In place of calculations or measurements, all entries below give a machine-learned model's estimate of what the named method would yield. Some random noise has been added.

Note that the ML-r²SCAN segregation energy (energy change on moving the dopant from inside the semiconductor to its most stable interface site) for the N_Si substitutional defect at the buried interface of ScPd2Ga-covered Si(001) (remark: an idealized interface) is -2.6 eV.
The short answer is that the ML-r²SCAN segregation energy per atom (most stable interface position minus a position inside the semiconductor) for Pt at an interstitial site at an interface site in the Mg/Si(001) stack (remark: an idealized interface) is -2.7 eV.
ML-r²SCAN predicts the segregation energy for a single N interstitial at an interface site in the TaGe2/Si(001) stack (remark: an idealized interface) to be about -2.21 eV.
The interface segregation energy that ML-r²SCAN assigns to one Hf atom in an interstitial position at the buried interface of CuS2 (relaxed from COD 9000742)-covered Si(110) (remark: an idealized interface) is -5.50 eV.
Q: What is the ML-r²SCAN best-site segregation energy (interface minus semiconductor interior) for P substituting for Si at an interface site in the RhGe/SiGe(110) stack (remark: an idealized interface)? A: -0.81 eV.
For Se substituting for Si sitting between the Nb3Rh film and the Si(110) surface (remark: an idealized interface), ML-r²SCAN gives the best-site segregation energy as -1.9 eV.
Note on one Nb atom in an interstitial position at the junction of Mo2N and Ge(001) (remark: an idealized interface): best-site segregation energy with ML-r²SCAN is about -2.9 eV.
For an extra Zn atom between lattice sites at the CaGe (CrB type)/SiGe(001) interface (remark: an idealized interface), the ML-r²SCAN interfacial segregation energy is -1.39 eV.
In the case of a substitutional P atom at the Si3Ge(001) face beneath a layer of amorphous Ga2O3 (remark: an idealized interface; a learned potential made the glass), the solute segregation energy (energy with the dopant at its preferred interface site less that with it in the semiconductor) from ML-r²SCAN is -0.98 eV.
Going by ML-r²SCAN, the interface segregation energy (referenced to the dopant inside the semiconductor, negative if the best interface site attracts it) for one F atom in an interstitial position in the interfacial region of Au/Ge(001) (remark: an idealized interface) should be -0.2 eV.
Our ML-r²SCAN estimate of the segregation energy per atom (most stable interface position minus a position inside the semiconductor) for S on a host lattice site at the interface of Si(111) with an overlayer of MgPd (remark: an idealized interface) is -1.43 eV.
The dopant segregation energy (best interface site relative to the semiconductor interior, negative if the interface is preferred) for Be at a site normally held by Si at the junction of Nb3Au2 (relaxed from COD 1510447) and SiGe(110) (remark: an idealized interface), according to ML-r²SCAN, is -1.16 eV.
Applied to interstitial H at the Nb5Si3/Ge(111) interface (remark: an idealized interface), ML-r²SCAN gives the dopant segregation energy (positive if the dopant prefers the semiconductor interior to every interface site) as -1.72 eV.
The short answer is that the ML-r²SCAN segregation energy for a single Be atom replacing Ge at the interface of Ge(110) with an overlayer of EuSi2 (remark: an idealized interface) is about -0.9 eV.
ML-r²SCAN | the amorphous Al2O3/Si(001) interface with an interstitial Al atom (remark: an idealized interface; a learned potential made the glass) | solute segregation energy (energy with the dopant at its preferred interface site less that with it in the semiconductor) | -2.21 eV
